Bi₂S₃ (bismuth(III) sulfide) (P2₁/c, monoclinic) (300 K) was studied in ML-r2SCAN+rVV10, where its lattice thermal conductivity κ_pure of isotopically pure material equals 1.23 W/m-K.

Within ML-DFT (r2SCAN), MoSi₂O₇ (C2, monoclinic) (temperature: 300) is found to have an average LTC at 300 K excluding isotope scattering, from r2SCAN Boltzmann transport calculations of 3.4 W/m-K.